Estimated by a model fitted to DFT

estimated HSE06 predicts that a single Mg atom replacing Ga next to Sr on the Ga sublattice in zinc-blende GaAs (remark: shallow levels aren't counted) has a position of the +1/0 level above the VBM of 0 eV.

surrogate HSE06 gives the La_Ti-Te_O complex in anatase (TiO2) (remark: shallow levels aren't counted) a ε(+7/+5) − E_V of 1.08 eV.

surrogate HSE06 gives Cl on O's site next to interstitial K in θ-Al2O3 (remark: shallow levels aren't counted) a transition level above valence band (+2/0) of 5.53 eV.

estimated HSE06 gives a single Ag atom replacing Ga paired with a vacancy on the Ga sublattice at nearest-neighbour distance in wurtzite GaN (remark: shallow levels aren't counted) an energy of the -3/-4 transition above the valence band top of 2.59 eV.